Machine-learning estimates, not calculations

ML-estimated r2SCAN+rVV10 predicts that the CoPt (001) [P4/mmm]/HfO2 (10-1) [P21/c] interface (remark: this method failed a lab check: work of separation) has a work of interfacial separation of 1.69 J/m².